Machine-learning estimates, not calculations

C15 YRh2(110)/tetragonal CrO2(101) stack by ML-predicted r2SCAN+rVV10 → work of separation (WoS) 3.43 J/m2
P6/mmm YSi2(10-10) on Fm-3m CaF2(111) by ML-predicted r2SCAN+rVV10 (remark: this method failed a lab check: work of separation) → work of separation (WoS) 0.34 J/m2
orthorhombic InBr(110)/monoclinic V2O5(001) stack by ML-predicted r2SCAN+rVV10 → work of separation (WoS) 0.44 J/m2
fcc Pd(100)/hexagonal NbAu2(10-10) stack by ML-predicted r2SCAN+rVV10 → work of separation (WoS) 5.43 J/m2